Machine-learning estimates, not calculations

crystal; method; remark; work of separation [J/m²]
Im-3m W(100) on Pnma CoB(110); estimated r²SCAN+rVV10; -; 5.7
In(001) (I4/mmm)/NiAs(10-11) (P63/mmc) junction; estimated r²SCAN+rVV10; -; 1.9
Ba(110) in contact with NbSi2(11−21); estimated r²SCAN+rVV10; this method has passed no lab check, and failed one on pairs that react; 1.85
Fd-3m LuIr2(100) on Fm-3m Ca(100); estimated r²SCAN+rVV10; -; 2.78
Ba(110) on Ti-ended Ti2SnC(0001) (211 MAX structure); estimated r²SCAN+rVV10; this method has passed no lab check, and failed one on pairs that react; 1.75
Al(001) in contact with HfSiO4(100); estimated r²SCAN+rVV10; this method failed a lab check: a work of adhesion's change between two substrates; 0.85
ScAs(100) (Fm-3m)/Zr3O(10-11) (R-3c) junction; estimated r²SCAN+rVV10; -; 2.09
Fe2B(001) (I4/mcm)/Hf(10-10) (P63/mmc) junction; estimated r²SCAN+rVV10; -; 4.44
MoO2(101) (P42/mnm)/Pd(111) (Fm-3m) junction; estimated r²SCAN+rVV10; -; 2.46
P63/mmc Re(10-10) on P63/mmc Ti(10-10); estimated r²SCAN+rVV10; -; 5.34
ZnAl2O4(111) (Fd-3m)/WSe2(0001) (P63/mmc) junction; estimated r²SCAN+rVV10; -; 0.85
Fm-3m Mg2Ge(111) on P-3m1 La2O2Se(0001); estimated r²SCAN+rVV10; -; 0.88
LiF(100) (Fm-3m)/NaBr(100) (Fm-3m) junction; estimated r²SCAN+rVV10; -; 0.22
Co(100) (Fm-3m)/Ba2ZnAs2(110) (Ibam) junction; estimated r²SCAN+rVV10; this method failed a lab check: work of separation; 1.22
Gd2BiO2(001) (I4/mmm)/CdF2(111) (Fm-3m) junction; estimated r²SCAN+rVV10; this method failed a lab check: work of separation; 2.74
Au(001) in contact with OsB2(210); estimated r²SCAN+rVV10; this method has passed no lab check, and failed one on pairs that react; 2.52
Mo3Te4(10-11) (R-3)/Al2O3(01-12) (R-3c) junction; estimated r²SCAN+rVV10; this method failed a lab check: work of separation; 0.62
In(110) (I4/mmm)/Ta3Al2C(100) (P4132) junction; estimated r²SCAN+rVV10; -; 2.54
ScAs(100) (Fm-3m)/K2MgH4(001) (I4/mmm) junction; estimated r²SCAN+rVV10; this method failed a lab check: work of separation; 0.61
Si(111) (Fd-3m)/Sr4P2O(110) (I4/mmm) junction; estimated r²SCAN+rVV10; -; 1.27
NbP(101) (I41md)/PtTe2(0001) (P-3m1) junction; estimated r²SCAN+rVV10; -; 1.14
Im-3m Fe(111) on Pm-3m LiTl(111); estimated r²SCAN+rVV10; -; 2.2
ZrRh3(111) (Pm-3m)/TmAu(111) (Pm-3m) junction; estimated r²SCAN+rVV10; -; 3.3
CaAg(010) (Cmcm)/LaCuOS(101) (P4/nmm) junction; estimated r²SCAN+rVV10; this method failed a lab check: work of separation; 1.17
P4/mmm CoPt(101) on Pm-3m Pd3Sn(110); estimated r²SCAN+rVV10; -; 2.87
Ti3AlN(100) (Pm-3m)/HoHg(100) (Pm-3m) junction; estimated r²SCAN+rVV10; -; 2.68
Pr2O2S(01-11) (P-3m1)/MgCN2(01-12) (R-3m) junction; estimated r²SCAN+rVV10; -; 0.75
P4/nmm LaOCl(001) on I4/mmm Sr2ZnN2(001); estimated r²SCAN+rVV10; -; 0.34
P63/mmc C(0001) on P42/mnm TiO2(100); estimated r²SCAN+rVV10; this method failed a lab check: work of separation; 0.29
I-4 Ni3P(110) on Pn-3m Cu2O(110); estimated r²SCAN+rVV10; this method failed a lab check: work of separation; 2.06
CoSn2(101) (I4/mcm)/TiTe2(0001) (P-3m1) junction; estimated r²SCAN+rVV10; -; 0.56
P21/c Ca3WO6(001) on Pm-3m TlBr(110); estimated r²SCAN+rVV10; -; 0.85